Estimates for ideal, clean interfaces

Calculations on C49 ZrSi2 (010) on tetragonal ZrH2 (112) with surrogate r2SCAN+rVV10 yield a work per unit area to separate the interface into two free surfaces of 2.74 J/m2.